Estimates for ideal, clean interfaces

Formula & Method & Remark & Separation work [J/m²] \\
\hline
orthorhombic SRO(010)/L12 VIr$_3$(100) & ML-r2SCAN+rVV10 & - & 4.8 \\
hexagonal titanium diboride (10-11)/trigonal CaMg$_2$Sb$_2$(0001) & ML-r2SCAN+rVV10 & this method failed a lab check: work of separation & 1.5 \\
I4/mmm SnF4(001) on P-3m1 SrMg2Bi2(0001) & ML-r2SCAN+rVV10 & - & 0.9 \\
fcc lead(100)/hexagonal Zr$_3$Al$_3$C$_5$(0001) & ML-r2SCAN+rVV10 & - & 1.5 \\